Estimates, from a fitted model

Each compound, then its ML-estimated fundamental band gap [eV]
CoScO3 perovskite | 1.7
Hg3C2N4I2 (Pca21) | 2.9
Na0.61K0.39AsSe2 | 1.9
TlVZn3Te3Se3 | 1.1
Ca6Zn3Te2Mo3O24 | 3.5
lutetium yttrium titanium oxide Lu1.94Y0.06TiO5 | 4.0
NaSbS1.4Se0.6 | 1.6
CuGd2SeO6 | 2.6
samarium mercury telluride Sm2HgTe4 | 0.8
Pb0.72Ge0.28Se | 0.34
strontium oxide SrO3 | 3.7
barium zinc nitride BaZn2N2 | 1.4
Ti2.85BaLa2V0.15O10 | 3.2
rubidium cobalt bromide Rb3CoBr5 | 3.3
NaS4BiRu3O16 | 1.9
Te0.96S0.04 | 0.41